Estimates, from a fitted model

# ML-estimated highest zone-center phonon frequency [cm^-1]
B₂N₄Sr₃: 1800
P3̄1m OSi₆: 630
Ba3Nd2Sm3Ga5O18: 700
Rb₀.₅K₀.₅AgC₂N₂: 2200
Cs₂Hf₀.₉₉₂Ga₀.₀₀₈Cl₆: 320
DyAl₀.₂Fe₁.₈Ge₂: 330
CaH₄N₂: 3800
AgB3: 1300
BaBr₀.₀₁Cl₀.₉₉F: 290
Ta0.44Zr0.56C: 660
AgF₄SV: 730
MoNaO₄: 950
Al₂O₂₂P₇Sc: 1300
I4₁/a HO₄Re: 1800
Al₅C₃P: 790
Cl₇H₁₅N₆P₂: 3100
Ga₃Te₄: 240
Al₂O₆TmY: 780
BiTe₂: 140
MgCoSb10O16F4: 770
R-3 ScI3: 250
I4/mcm Cl₅RbSn₂: 250
Cd₇GaSb₄: 170
Ca3Mn1.13Ru0.87O7: 730
Al₃F₁₅K₂Te: 710
O₁₇Rb₃SV₅: 1200
P4/mmm Ba0.9Sr0.1CuO2: 560
LiFeP₀.₈As₀.₂HO₅: 2100
GaAs₀.₈₃P₀.₁₇: 350
LaSbO4: 750
CuEuSn: 170
Br₆Cs₂Ge: 240